Surrogate-model predictions

## I4/mmm Y2BiO2(101) on Fd-3m ZrW2(110)
estimated r2SCAN+rVV10 results
work of separation: 2.52 J/m²

## Pm-3m NbRh3(100) on F-43m ZnS(100)
estimated r2SCAN+rVV10 results
remark: this method failed a lab check: work of separation
work of separation: 2.71 J/m²

## CaHI(001) [P4/nmm] on top of SrN6(011) [Fddd]
estimated r2SCAN+rVV10 results
work of separation: 0.2 J/m²

## PtGe2(110) [Pnnm] on top of HfTe2(0001) [P-3m1]
estimated r2SCAN+rVV10 results
work of separation: 0.36 J/m²

## Fm-3m InTe(100) on I-42d CuInTe2(001)
estimated r2SCAN+rVV10 results
remark: this method failed a lab check: work of separation
work of separation: 0.65 J/m²

## HfRu(111) [Pm-3m] on top of TiRu(111) [Pm-3m]
estimated r2SCAN+rVV10 results
work of separation: 6.74 J/m²

## Fm-3m CaSe(100) on Ia-3 Mg3P2(100)
estimated r2SCAN+rVV10 results
work of separation: 0.6 J/m²

## TmIn3(110) [Pm-3m] on top of MoO3(100) [Pnma]
estimated r2SCAN+rVV10 results
remark: this method failed a lab check: work of separation
work of separation: 2.23 J/m²

## R-3m PtCoO2(0001) on I4/mcm Hf2Ge(101)
estimated r2SCAN+rVV10 results
work of separation: 5.75 J/m²

## P63/mmc Tm(0001) on P21/c Co2Al9(011)
estimated r2SCAN+rVV10 results
work of separation: 3.2 J/m²

## Pt(001)/Sr-terminated SrMoO3(001) (cubic perovskite structure) interface
estimated r2SCAN+rVV10 results
remark: this method has passed no lab check, and failed one on pairs that react
work of separation: 2.01 J/m²

## La(111) on SrO(110) (rock salt structure)
estimated r2SCAN+rVV10 results
remark: this method failed a lab check: a work of adhesion's change between two substrates
work of separation: 1.63 J/m²